CaCoAuP (space group P4/nmm) by ML-r2SCAN => plasma frequency 4.4 eV
Dy2PdGe6 (space group Cmce) by ML-r2SCAN => plasma frequency 3.2 eV
Ca2ZnSb2 (space group Pm) by ML-r2SCAN+rVV10 => plasma frequency 0.5 eV
Sc5Pd2 (space group C2/c) by ML-r2SCAN => plasma frequency 1.7 eV
Ba2Zn8CuSn3Pt (space group I-42m) by ML-r2SCAN => plasma frequency 3.4 eV
Au4Rh2TiSn (space group R-3m) by ML-r2SCAN => plasma frequency 3.9 eV
Ru5Ni4As4 (space group I4/m) by ML-r2SCAN => plasma frequency 2.7 eV
Ag3SiS4 (space group Pmn21) by ML-r2SCAN => plasma frequency 1.7 eV
MnRuPdSn (space group I-4m2) by ML-r2SCAN => plasma frequency 3.0 eV
HfSn (space group Pnma) by ML-r2SCAN => plasma frequency 2.3 eV
NbMn5B4 (space group P21/m) by ML-r2SCAN => plasma frequency 2.7 eV
CaLa2Fe3Co3Si6 (space group Cm) by ML-r2SCAN => plasma frequency 2.0 eV